A machine-learned model estimated all of the following values to approximate the stated functional; they are not calculations or measurements. Some random noise has been added.

The ML-r²SCAN data give the relaxed film-substrate work of separation for the Os(0001)/ZnO(101̄0) (wurtzite type) stack with 11.9 atoms of O per square nanometre between the layers (remark: not checked against measurements) as 0.3 J/m².
For a Cu substitutional on Ga paired with Pt in an interstitial position in zinc-blende gallium(III) phosphide (#216), the pairing energy (neutral pair from neutral constituents, energy released on pairing) expected from ML-HSE is 2.2 eV.
In the ML-r²SCAN description of Ir on Si(110) with a substitutional Mg atom at the interface (remark: an idealized interface), the interface segregation energy (referenced to the dopant inside the semiconductor, negative if the best interface site attracts it) is -3.5 eV.
[ML-HSE] The binding energy (neutral defects, > 0 is attractive) for Bi on Ti's site next to Zr on Ti's site in tetragonal SrTiO3 (I4/mcm) is 0.3 eV.
For reference, the ML-r2SCAN+rVV10 work of adhesion (energy per area to part the interface into relaxed surfaces, leaving the impurity where the energy is lower) for Rh(001) bonded to HfO₂(1̄11) (baddeleyite structure) with S at 0.83 monolayer coverage in between (remark: this method failed a lab check: a work of adhesion's change between two substrates) is 0.4 J/m².
Within the ML-r²SCAN approximation, the interface segregation energy (lowest-energy interface site minus semiconductor bulk site) for the amorphous Y₂O₃/SiGe(001) heterointerface hosting the F_i defect (remark: an idealized interface; a learned potential made the glass) takes the value -2.2 eV.
If ML-r²SCAN is used for an interstitial B atom at the buried interface of IrSn-covered Ge(001) (remark: an idealized interface), the resulting bulk-to-interface transfer energy (dopant energy at the best interface site minus that in the semiconductor) is -2.52 eV.
Going by ML-r²SCAN, the segregation energy for a substitutional Bi atom at the interface between Nb₃Ir and Si(111) (remark: an idealized interface) should be about -0.56 eV.
The minimum segregation energy (interface minus semiconductor interior, at the most favourable site) for one F atom in an interstitial position at the interface between amorphous CaO and Si(001) (remark: an idealized interface; a learned potential made the glass), according to ML-r²SCAN, is about -1.6 eV.
Using ML-r²SCAN, we find that the work of adhesion (energy per area to part the interface into relaxed surfaces, leaving the impurity where the energy is lower) for CoSi(001) (FeSi type) covered first with C at 5.2 atoms per nm² and then with Ga(010) (remark: not checked against measurements) is about 1.34 J/m².
